Predictions of a model fitted to DFT

Zn12H14ClN3 [P-1] by ML-r²SCAN+rVV10 → m_dh* 2.87 m_e
Cd3MnBr8 [R32] by ML-r²SCAN+U+rVV10 → m_dh* 4.5 m_e
GdAl3(BS3)4 [R32] by ML-DFT-r2SCAN → m_dh* 3.81 m_e
lithium dysprosium tungstate [I-4] by ML-DFT-r2SCAN → m_dh* 7.1 m_e
Fe2O2(OH) [P1] by ML-r²SCAN+U → m_dh* 8.7 m_e
Mg3MoWAu2O10 [C2/m] by ML-DFT-r2SCAN → m_dh* 2.77 m_e
FrAcSe2 [R-3m] by ML-HSE06 with spin–orbit coupling → m_dh* 3.24 m_e
GeCoPaO6 [P-31c] by ML-DFT-r2SCAN → m_dh* 6.9 m_e